compound; symmetry; case; functional; surface energy σ [J m-2]
NaCaBeSi2O6F; P212121; (010) surface; ML-r2SCAN+rVV10; 1.17
(0001)-oriented hexagonal In4NiPt2Rh surface; #194; -; ML-r²SCAN; 1.14
BaSrCeO4; Pmc21; (010) surface; ML-r²SCAN; 0.77
(10-12)-oriented trigonal Ca3Pb6Te2Se7 surface; #162; -; ML-r2SCAN+rVV10; 0.44
(221)-oriented cubic Fe6RuAu surface; #200; -; ML-r²SCAN; 2.17
(001)-oriented orthorhombic Tl2TiO5 surface; #62; -; ML-r2SCAN+rVV10; 1.00
(001)-oriented tetragonal Ti3Ni12Zn surface; #123; -; ML-r²SCAN; 2.36
(102)-oriented tetragonal KTl4Te2S surface; #123; -; ML-GGA-PBEsol; 0.21